Values estimated by a neural network for materials that may not exist:

Calculations on a NiSi contact on diamond(001) with ML-r2SCAN with HSE06 band edges (remark: this method failed a lab check) yield an electron barrier height of 4.6 eV.
Calculations on PdSn3 on O-terminated diamond(110) with ML-r2SCAN with HSE06 band edges (remark: this method failed a lab check) yield an electron barrier height of 3.9 eV.
With ML-r2SCAN with HSE06 band edges, we obtain for a NbPd3 contact on GaAs(110) (remark: this method failed a lab check) an electron barrier height of 0.6 eV.
With ML-r2SCAN with HSE06 band edges, we obtain for Y5Si3 on β-Ga2O3(001) (remark: this method failed a lab check) an electron barrier height of -0.1 eV.
With ML-r2SCAN with HSE06 band edges, we obtain for a LuB2 contact on InP(001) (remark: this method failed a lab check) an electron barrier height of 0.2 eV.
With ML-r2SCAN with HSE06 band edges, we obtain for a ScZn contact on SiGe(110) (remark: this method failed a lab check) an electron barrier height of 0.5 eV.
Calculations on NiSb2 on AlGaN2(000-1) with ML-r2SCAN with HSE06 band edges (remark: this method failed a lab check) yield an electron barrier height of 2.2 eV.
Calculations on a Sc5Sn3 contact on N-terminated diamond(110) with ML-r2SCAN with HSE06 band edges (remark: this method failed a lab check) yield an electron barrier height of 2.6 eV.
With ML-r2SCAN with HSE06 band edges, we obtain for a ZrGe contact on Ge(001) (remark: this method failed a lab check) an electron barrier height of 0.5 eV.
Calculations on a MoNi4 contact on Si(001), with segregated Ba with ML-r2SCAN with HSE06 band edges (remark: this method failed a lab check) yield an electron barrier height of 0.4 eV.
With ML-r2SCAN with HSE06 band edges, we obtain for an YRh5 contact on InP(001) (remark: this method failed a lab check) an electron barrier height of 0.3 eV.
With ML-r2SCAN with HSE06 band edges, we obtain for a ZrZn2 contact on CdSe(0001) (remark: this method failed a lab check) an electron barrier height of -0.5 eV.
Calculations on a ScRh3 contact on GaN(10-10) with ML-r2SCAN with HSE06 band edges (remark: this method failed a lab check) yield an electron barrier height of 1.1 eV.
With ML-r2SCAN with HSE06 band edges, we obtain for Ir2Si on GaP(001) (remark: this method failed a lab check) an electron barrier height of 1.2 eV.
Calculations on an YGa contact on c-BN(001) with ML-r2SCAN with HSE06 band edges (remark: this method failed a lab check) yield an electron barrier height of 3.2 eV.
With ML-r2SCAN with HSE06 band edges, we obtain for Sc5Sn3 on SiGe(110) (remark: this method failed a lab check) an electron barrier height of 0.5 eV.
With ML-r2SCAN with HSE06 band edges, we obtain for a Gd3Si5 contact on ZnS(110) (remark: this method failed a lab check; 4f levels left out) an electron barrier height of 1.2 eV.
Calculations on an ErH2 contact on diamond(111) with ML-r2SCAN with HSE06 band edges (remark: this method failed a lab check; 4f levels left out) yield an electron barrier height of 4.3 eV.
Calculations on ZrNi3 on InGaP2(110) with ML-r2SCAN with HSE06 band edges (remark: this method failed a lab check) yield an electron barrier height of 0.8 eV.
With ML-r2SCAN with HSE06 band edges, we obtain for a Fe3Si contact on diamond(111) (remark: this method failed a lab check) an electron barrier height of 4.2 eV.
With ML-r2SCAN with HSE06 band edges, we obtain for a Ni2In contact on ZnO(10-10) (remark: this method failed a lab check) an electron barrier height of 0.1 eV.
Calculations on Ca5Sb3 on AlP(001) with ML-r2SCAN with HSE06 band edges (remark: this method failed a lab check) yield an electron barrier height of 0.4 eV.
With ML-r2SCAN with HSE06 band edges, we obtain for a Ca2N contact on AlN(10-10) (remark: this method failed a lab check) an electron barrier height of 2.7 eV.
With ML-r2SCAN with HSE06 band edges, we obtain for a ZrIr2 contact on AlGaAs2(001) (remark: this method failed a lab check) an electron barrier height of 0.7 eV.